Neural-network predictions:

In0.5Ga0.5As/Al0.5Ga0.5As on GaP(001) was studied in ML-HSE06 with spin–orbit coupling (remark: this method failed a lab check), where its E_v(first layer) - E_v(second layer) equals 0.5 eV.
Within ML-HSE06 with spin–orbit coupling, In0.3125Al0.6875N/In0.1875Al0.8125N on Mg0.3125Zn0.6875O(0001) (remark: this method failed a lab check) is found to have an E_v(first layer) - E_v(second layer) of 0.2 eV.
Within ML-HSE06 with spin–orbit coupling, Al0.6875Ga0.3125As/Al0.4375Ga0.5625As on GaP(001) (remark: this method failed a lab check) is found to have an E_v(first layer) - E_v(second layer) of -0.1 eV.
the interface of In0.1875Al0.625Ga0.1875As0.5P0.5 with Ge, strained to Si0.875Sn0.125 (001) was studied in ML-HSE06 with spin–orbit coupling (remark: this method failed a lab check), where its E_v(first layer) - E_v(second layer) equals -1.2 eV.
AlAs0.875P0.125/In0.3125Al0.6875As0.1875P0.8125 on GaAs(001) was studied in ML-HSE06 with spin–orbit coupling (remark: this method failed a lab check), where its E_v(first layer) - E_v(second layer) equals 0.1 eV.
the interface of GaAs with Al0.1875Ga0.8125As0.9375Sb0.0625, strained to GaAs (001) was studied in ML-HSE06 with spin–orbit coupling (remark: this method failed a lab check), where its E_v(first layer) - E_v(second layer) equals 0.0 eV.
Within ML-HSE06 with spin–orbit coupling, the interface of In0.5625Al0.3125Ga0.125Sb with InP0.9375As0.0625, strained to CdSe (001) (remark: this method failed a lab check) is found to have an E_v(first layer) - E_v(second layer) of 0.9 eV.
Within ML-HSE06 with spin–orbit coupling, GaAs0.625Sb0.375/InAs on In0.4375Ga0.5625As(001) (remark: this method failed a lab check) is found to have an E_v(first layer) - E_v(second layer) of 0.2 eV.
the interface of In0.1875Al0.8125As0.4375P0.5625 with InAs, strained to In0.0625Al0.9375P (001) was studied in ML-HSE06 with spin–orbit coupling (remark: this method failed a lab check), where its E_v(first layer) - E_v(second layer) equals -1.1 eV.
ZnTe/InAs0.3125P0.6875 on CdTe(001) was studied in ML-HSE06 with spin–orbit coupling (remark: this method failed a lab check), where its E_v(first layer) - E_v(second layer) equals 0.0 eV.
the interface of AlAs with In0.125Al0.25Ga0.625As0.3125P0.6875, strained to GaAs (001) was studied in ML-HSE06 with spin–orbit coupling (remark: this method failed a lab check), where its E_v(first layer) - E_v(second layer) equals -0.2 eV.
Si0.5Ge0.5/Si0.125Ge0.84375Sn0.03125 on Sn(001) was studied in ML-HSE06 with spin–orbit coupling (remark: this method failed a lab check), where its E_v(first layer) - E_v(second layer) equals -0.2 eV.
Within ML-HSE06 with spin–orbit coupling, the interface of GaSb0.8125As0.1875 with Hg0.3125Zn0.25Cd0.4375S, strained to InP (001) (remark: this method failed a lab check) is found to have an E_v(first layer) - E_v(second layer) of 1.6 eV.
the interface of Ge with Sn0.03125Ge0.96875, strained to Sn0.03125Ge0.96875 (110) was studied in ML-HSE06 with spin–orbit coupling (remark: this method failed a lab check), where its E_v(first layer) - E_v(second layer) equals 0.0 eV.
the interface of In0.25Ga0.75As0.4375P0.5625 with InAs, strained to Ge (110) was studied in ML-HSE06 with spin–orbit coupling (remark: this method failed a lab check), where its E_v(first layer) - E_v(second layer) equals -0.6 eV.
the interface of In0.1875Al0.25Ga0.5625As with GaP0.875As0.125, strained to In0.0625Al0.9375P (001) was studied in ML-HSE06 with spin–orbit coupling (remark: this method failed a lab check), where its E_v(first layer) - E_v(second layer) equals 0.5 eV.
the interface of Al0.0625Ga0.9375As0.5Sb0.5 with AlSb0.6875As0.3125, strained to AlAs0.3125Sb0.6875 (001) was studied in ML-HSE06 with spin–orbit coupling (remark: this method failed a lab check), where its E_v(first layer) - E_v(second layer) equals 0.4 eV.
Within ML-HSE06 with spin–orbit coupling, the interface of Al0.8125In0.1875N with Al0.875In0.125N, strained to GaN (0001) (remark: this method failed a lab check) is found to have an E_v(first layer) - E_v(second layer) of 0.1 eV.
the interface of CdSe with Al0.125Ga0.875As0.375Sb0.625, strained to InP (110) was studied in ML-HSE06 with spin–orbit coupling (remark: this method failed a lab check), where its E_v(first layer) - E_v(second layer) equals -1.2 eV.
Within ML-HSE06 with spin–orbit coupling, the interface of Al0.3125Ga0.6875As0.5625P0.4375 with Ga0.625In0.375P, strained to GaAs (001) (remark: this method failed a lab check) is found to have an E_v(first layer) - E_v(second layer) of 0.1 eV.
Within ML-HSE06 with spin–orbit coupling, the interface of GaSb with Ga0.375Al0.625Sb, strained to InP (001) (remark: this method failed a lab check) is found to have an E_v(first layer) - E_v(second layer) of 0.3 eV.
Within ML-HSE06 with spin–orbit coupling, Si/In0.125Al0.875As on Si0.15625Ge0.84375(001) (remark: this method failed a lab check) is found to have an E_v(first layer) - E_v(second layer) of 0.3 eV.
the interface of GaP with Ga0.9375In0.0625As, strained to GaAs (001) was studied in ML-HSE06 with spin–orbit coupling (remark: this method failed a lab check), where its E_v(first layer) - E_v(second layer) equals -0.3 eV.
the interface of Zn0.6875Hg0.3125Te with AlSb0.75As0.25, strained to GaSb (001) was studied in ML-HSE06 with spin–orbit coupling (remark: this method failed a lab check), where its E_v(first layer) - E_v(second layer) equals 0.0 eV.